Estimates, from a fitted model

compound | ML-estimated hardness [HV]
InCoNiPt: 287
Lu2Mn2SiB2O10: 954
Mo0.2Nb0.8C: 2307
Al6Cr5: 541
Pt0.1Rh0.9: 138
Sr5Ca3Ge4: 209
NbRe: 562
PIrAu: 591